Estimated by a model fitted to DFT

At the ML-HSE06 level, Bi migration by the interstitial mechanism in LiTaO3 (space group R3c) (rhombohedral, charge +3) shows a migration barrier of 2.08 eV. According to surrogate r2SCAN, diffusion of gold-site iron via gold vacancies in gold has a migration barrier of 0.6 eV. At the ML-predicted r2SCAN level, Ti migration by the interstitial mechanism in ZnTe (space group F-43m) (zinc-blende, charge +3) shows a migration barrier of 1.42 eV. According to ML-estimated HSE06, indium diffusing interstitially in tetragonal zirconium dioxide (space group P4_2/nmc) (q = +1) has a migration barrier of 1.43 eV. According to ML-r2SCAN, manganese diffusing interstitially in β-gallium(III) oxide (space group C2/m) (q = +4) has a migration barrier of 1.19 eV. At the surrogate r2SCAN level, diffusion of aluminum-site niobium via aluminum vacancies in θ-aluminum oxide (space group C2/m) (q = -2) shows a migration barrier of 2.96 eV. At the ML-predicted r2SCAN level, iron diffusing interstitially in orthorhombic disilicon dinitride oxide (space group Cmc2_1) (q = +1) shows a migration barrier of 0.46 eV. According to ML-estimated r2SCAN, Se migration by the interstitial mechanism in La2O3 (space group P-3m1) (hexagonal, charge -2) has a migration barrier of 0.97 eV. According to ML-predicted r2SCAN, tantalum diffusing interstitially in tetragonal stannous oxide (space group P4/nmm) (q = +5) has a migration barrier of 1.52 eV. According to surrogate r2SCAN, W migration by the interstitial mechanism in Si (space group Fd-3m) (diamond-cubic, charge 0) has a migration barrier of 1.74 eV. At the ML-r2SCAN level, chlorine diffusing interstitially in magnesia (q = +1) shows a migration barrier of 1.43 eV. At the estimated r2SCAN level, chlorine diffusing interstitially in bixbyite yttria (space group Ia-3) (q = +1) shows a migration barrier of 1.67 eV. According to surrogate r2SCAN, diffusion of oxygen-site phosphorus via oxygen vacancies in bixbyite indium(III) oxide (space group Ia-3) (q = +1) has a migration barrier of 2.16 eV. At the ML-r2SCAN level, diffusion of cobalt-site lanthanum via cobalt vacancies in fluorite-type cobalt disilicide (space group Fm-3m) shows a migration barrier of 2.9 eV. According to ML-estimated r2SCAN, La migration by the vacancy mechanism in ZnS (space group F-43m) (zinc-blende, on Zn's site, paired with a vacancy of Zn, charge -1) has a migration barrier of 1.88 eV. According to ML-estimated HSE06, palladium diffusing interstitially in zinc-blende boron nitride (space group F-43m) (q = 0) has a migration barrier of 1.46 eV. At the estimated HSE06 level, sulfur diffusing interstitially in rutile germania (space group P4_2/mnm) (q = +2) shows a migration barrier of 1.6 eV. At the ML-predicted r2SCAN level, diffusion of silicon-site nickel via silicon vacancies in C54 titanium disilicide (space group Fddd) shows a migration barrier of 1.15 eV. At the ML-predicted HSE06 level, ruthenium diffusing interstitially in garnet Y3Al5O12 (space group Ia-3d) (q = +3) shows a migration barrier of 1.33 eV. According to ML-r2SCAN, diffusion of zinc-site nickel via zinc vacancies in zinc(II) selenide (q = -2) has a migration barrier of 1.4 eV. At the ML-HSE06 level, diffusion of arsenic-site iodine via arsenic vacancies in gallium(III) arsenide (q = -2) shows a migration barrier of 3.09 eV. According to ML-estimated r2SCAN, argon diffusing interstitially in aluminum arsenide (q = 0) has a migration barrier of 1.13 eV. According to surrogate HSE06, I migration by the vacancy mechanism in SiC (space group P63mc) (4H, on Si's site, paired with a vacancy of Si, charge +1) has a migration barrier of 6.26 eV. According to ML-predicted r2SCAN, platinum diffusing interstitially in cadmium telluride (q = +2) has a migration barrier of 0.94 eV. According to ML-estimated r2SCAN, chromium diffusing interstitially in anatase titania (space group I4_1/amd) (q = +2) has a migration barrier of 1.05 eV. According to surrogate r2SCAN, diffusion of titanium-site potassium via titanium vacancies in titanium mononitride has a migration barrier of 3.84 eV. At the ML-predicted r2SCAN level, tantalum diffusing interstitially in bixbyite scandia (space group Ia-3) (q = +3) shows a migration barrier of 2.11 eV. According to ML-estimated HSE06, boron diffusing interstitially in polar orthorhombic hafnia (space group Pca2_1) (q = -3) has a migration barrier of 1.43 eV. According to ML-estimated r2SCAN, diffusion of rhodium-site niobium via rhodium vacancies in rhodium metal has a migration barrier of 1.82 eV. According to surrogate HSE06, manganese diffusing interstitially in cuprite copper(I) oxide (space group Pn-3m) (q = +2) has a migration barrier of 0.53 eV. According to ML-estimated r2SCAN, Mg migration by the interstitial mechanism in AlN (space group P63mc) (wurtzite, charge 0) has a migration barrier of 1.45 eV. At the ML-r2SCAN level, diffusion of indium-site sodium via indium vacancies in indium(III) phosphide (q = -5) shows a migration barrier of 1.74 eV.